cubic SrAuGe in P4332 by ML-DFT (r2SCAN) -> universal anisotropy factor AU 0.4
tetragonal Sr2TiPd4Sb3 in P-4m2 by ML-DFT (r2SCAN) -> universal anisotropy factor AU 0.4
orthorhombic SrRh5O7F3 in Cmc21 by ML-DFT (r2SCAN) -> universal anisotropy factor AU 2.1
Sr2CaZn2Ge2 in R-3m by ML-r2SCAN+rVV10 -> universal anisotropy factor AU 2.6
La4Ge3 in I-43d by ML-DFT (r2SCAN) -> universal anisotropy factor AU 0.19
monoclinic CrTeS4 in P2/m by ML-r2SCAN+rVV10 -> universal anisotropy factor AU 4
triclinic Rb3GaSi5O12(OH)2 in P-1 by ML-DFT (r2SCAN) -> universal anisotropy factor AU 1.8
trigonal YTiNbO6 in P-31c by ML-DFT (r2SCAN) -> universal anisotropy factor AU 0.6
Eu2La3Si7 in P3 by ML-DFT (r2SCAN) -> universal anisotropy factor AU 0.22
monoclinic CsZrUP2S9 in P21/c by ML-r2SCAN+rVV10 -> universal anisotropy factor AU 1.6
tetragonal V8Ag in I4/mmm by ML-DFT (r2SCAN) -> universal anisotropy factor AU 0.4
tetragonal SrSbO4 in I41/a by ML-DFT (r2SCAN) -> universal anisotropy factor AU 0.9